Estimates, from a fitted model

# ML-estimated θ_D [kelvins]; ML-estimated formation enthalpy per atom [eV/atom]; ML-estimated volume per atom V₀ [Å³]; ML-estimated thermal conductivity [W m⁻¹ K⁻¹]; ML-estimated melting point [K]
Au3Pt2In8Zr9Ho2 270 -0.67 21.2 10.1 1700
Si2GeRhSe2 350 -0.47 19.15 3.44 1200
DyRbSe2 220 -1.97 30.2 2.15 1700
Ga3Pt 280 -0.47 16.81 15.0 900
BaEuBr 140 -1.60 39.9 1.16 1200
BaMn2P1.94C0.06O8 (R-3) 420 -2.71 12.76 2.15 1500
Fe2CaSe2O 260 -1.31 19.39 1.94 1400
Rh2Zr (P63/mmc) 330 -0.68 15.97 10.8 2000